Approximate values from a learned model for known or invented materials (not first-principles results):

crystal & functional & valence band step from the substrate to the film [eV] \\
\hline
KYS$_{2}$ (10$\bar{1}$4) (R$\bar{3}$m)/BiPO$_{4}$ (0001) (P3$_{1}$21) junction & ML-r2SCAN+rVV10 with HSE06 band edges & 1.7 \\